# Neural-network predictions for possibly hypothetical materials (not simulated directly)

* BaZr2Fe3Co3Sn in Fm-3m: ML-DFT-r2SCAN log moment slope with log volume 0.96
* W2Fe21B6 in Fm-3m: ML-DFT-r2SCAN log moment slope with log volume 1.12
* Cu3Be(OH)6I2 in R-3m: ML-DFT-r2SCAN log moment slope with log volume 0.01
* S3H9F6N3O2Ni2 in P2221: ML-r²SCAN+U+rVV10 log moment slope with log volume 0.02
* V6MnRu in P4/mmm: ML-DFT-r2SCAN log moment slope with log volume 7.66
* CoCuAs in Pnma: ML-DFT-r2SCAN log moment slope with log volume 4.07
* YSc7Co6Sb2 in C2/m: ML-DFT-r2SCAN log moment slope with log volume 1.82
* In2TiFeSi2Ge in Cm: ML-DFT-r2SCAN log moment slope with log volume 4.10
* CrPt6In in P4/mmm: ML-DFT-r2SCAN log moment slope with log volume 0.91
* GaLaCr2O6 in R3: ML-r²SCAN+U log moment slope with log volume 0.23
* MgNb36Al9V4Co2 in R-3m: ML-DFT-r2SCAN log moment slope with log volume 5.07
* Nb2AlNi10W2 in R3: ML-DFT-r2SCAN log moment slope with log volume 5.14
* Mn6GaSnC2 in P4/mmm: ML-DFT-r2SCAN log moment slope with log volume 0.85
* Ta2MoSi6 in C222: ML-DFT-r2SCAN log moment slope with log volume 4.52
* Sr2NiTaO6 in Fm-3m: ML-r²SCAN+U log moment slope with log volume 1.37
* CuMg2F6 in Cmce: ML-DFT-r2SCAN log moment slope with log volume 0.04
* Mn2Co5Si3Ni6 in I41/acd: ML-DFT-r2SCAN log moment slope with log volume 0.63
* YMn8Ni4 in Cm: ML-DFT-r2SCAN log moment slope with log volume 0.73
* Hf2NbMn2 in Immm: ML-DFT-r2SCAN log moment slope with log volume 2.05
* Fe3In5O12 in C2/m: ML-r²SCAN+U log moment slope with log volume 0.10
* LaRu2Sb2 in I4/mmm: ML-DFT-r2SCAN log moment slope with log volume 2.43
* Ce2AgAs2Au in P63/mmc: ML-DFT-r2SCAN log moment slope with log volume 0.25
* SrZnFeF7 in P21/c: ML-r²SCAN+U log moment slope with log volume 0.00
* Fe4CuNi4Ag8Au in P-3m1: ML-DFT-r2SCAN log moment slope with log volume 0.39
* Ta19Mn3Co9C in I4/mcm: ML-DFT-r2SCAN log moment slope with log volume 4.25
* Cu2Mg(VO4)2 in P1: ML-DFT-r2SCAN log moment slope with log volume 0.06
* SrCu2(SeO3)2F2 in P21: ML-DFT-r2SCAN log moment slope with log volume 0.07
* ScVMnSi2 in Pm: ML-DFT-r2SCAN log moment slope with log volume 1.86
* LiVGaRu2O8 in C2/c: ML-DFT-r2SCAN log moment slope with log volume 0.74
* Y2CuHfO6 in C2/m: ML-r²SCAN+U log moment slope with log volume 0.12
* PbV6O11 in Cc: ML-r²SCAN+U log moment slope with log volume 0.22